Compound	Space group	Functional	Density [g/cm3]
Hf6NiGaSb	P-6	ML-r2SCAN	12.5
C24H22ClNO3	P1	ML-HSE06	1.33
AlRhHf2	No. 51	ML-r2SCAN	11.2
ScLaSb2Se6	No. 31	ML-r2SCAN	5.47
MnAsSe3	No. 12	ML-r²SCAN+rVV10	5.01
C18H16N2PdS2	No. 9	ML-r²SCAN+rVV10	1.75
Cd8Mg30Li2O39	No. 65	ML-r2SCAN	4.69
Ga7K3Se12	No. 8	ML-r2SCAN	4.21
NiScSi	No. 62	ML-r2SCAN	4.98
Ge5Ir2Pd3O20	No. 65	ML-r2SCAN	7.68
Zn2PbAt2	R-3m	ML-r²SCAN+rVV10	7.19
Hg6La3Ca3NaP6Se5	No. 156	ML-r2SCAN	6.28